crystal; space group; system; method; result
Na2Bi2O(BO3)2; P21/c; 300 K; ML-r²SCAN; lattice thermal conductivity κ_pure of isotopically pure material 1.43 W m-1 K-1
ordered Si0.5Sn0.5In; Fm-3m; In–Si exchange defect, charge: 0; ML-r²SCAN; formation energy of a pair of neighbouring anti-site defects 0.11 eV
(01-11)-oriented SrMg7Zn4S12 surface; P3m1; -; ML-r²SCAN; surface formation energy 0.60 J m⁻²
La5AuS4; I4/mmm; -; ML-r²SCAN; shear modulus G 36.7 GPa